Estimates for ideal, clean interfaces

Pt(111) coating on ε-TaN-structured TaN(10−11) / estimated r²SCAN+rVV10 (remark: this method has passed no lab check, and failed one on pairs that react) / reversible work per unit area to separate the interface into two free surfaces: 4 J/m2
Dy(10-11) grown on LaVO4(010) / estimated r²SCAN+rVV10 (remark: this method failed a lab check: work of separation) / work per unit area to separate the interface into two free surfaces: 2.2 J/m2
P63/mmc Tb(10-10) on P63mc MoN(10-10) / estimated r²SCAN+rVV10 / work per unit area to separate the interface into two free surfaces: 3.7 J/m2
TiW(110) [bcc (110)] grown on ScSi(010) / estimated r²SCAN+rVV10 / work per unit area to separate the interface into two free surfaces: 2.9 J/m2
Ho(10-10) grown on IrGe(101) / estimated r²SCAN+rVV10 / work per unit area to separate the interface into two free surfaces: 3.9 J/m2
TiAlN2(001) [rock salt (100)] grown on hexagonal NbN(10-12) / estimated r²SCAN+rVV10 / work per unit area to separate the interface into two free surfaces: 3.7 J/m2
VB2(10-12) grown on Rb2P3(111) / estimated r²SCAN+rVV10 (remark: this method failed a lab check: work of separation) / work per unit area to separate the interface into two free surfaces: 1.5 J/m2
SmRh(100) grown on AgYTe2(001) / estimated r²SCAN+rVV10 (remark: this method failed a lab check: work of separation) / work per unit area to separate the interface into two free surfaces: 1.9 J/m2
tetragonal YSi2(101) grown on TiGe2(111) / estimated r²SCAN+rVV10 / work per unit area to separate the interface into two free surfaces: 2.1 J/m2
P-4m2 HgCdTe2(100) [zincblende (110)] on F-43m TiCoSb(110) / estimated r²SCAN+rVV10 / work per unit area to separate the interface into two free surfaces: 1.4 J/m2
MoO3(100) grown on ThS2(100) / estimated r²SCAN+rVV10 / work per unit area to separate the interface into two free surfaces: 0.8 J/m2
Li(110) coating on WO2(100) / estimated r²SCAN+rVV10 (remark: this method has passed no lab check, and failed one on pairs that react) / reversible work per unit area to separate the interface into two free surfaces: 1.9 J/m2
YB2(10-11) grown on NbAs(101) / estimated r²SCAN+rVV10 / work per unit area to separate the interface into two free surfaces: 2.2 J/m2
TaIr3(111) grown on HfIr3(100) / estimated r²SCAN+rVV10 / work per unit area to separate the interface into two free surfaces: 5.6 J/m2
Au(111) grown on SrZnO2(001) / estimated r²SCAN+rVV10 (remark: this method failed a lab check: work of separation) / work per unit area to separate the interface into two free surfaces: 1.1 J/m2
Fm-3m VN(100) on Pnnm RuP2(101) / estimated r²SCAN+rVV10 (remark: this method failed a lab check: work of separation) / work per unit area to separate the interface into two free surfaces: 1.6 J/m2